Predictions of a model fitted to DFT for known or invented materials (not simulated directly)

ML-DFT-r2SCAN predicts that Ag2Al2SiS6 in Cc has a piezoelectric voltage constant g33 maximized over crystal orientation of 82 mV m/N.
ML-r²SCAN+rVV10 and r²SCAN predicts that Cs2CdGeTe4 in R3 has a piezoelectric voltage constant g33 maximized over crystal orientation of 73 mV m/N.
ML-r²SCAN+rVV10 and r²SCAN predicts that YGaS3 in Ama2 has a piezoelectric voltage constant g33 maximized over crystal orientation of 28 mV m/N.
ML-r²SCAN+rVV10 and r²SCAN predicts that Na3Ba3GaAs4 in P6_3mc has a piezoelectric voltage constant g33 maximized over crystal orientation of 51 mV m/N.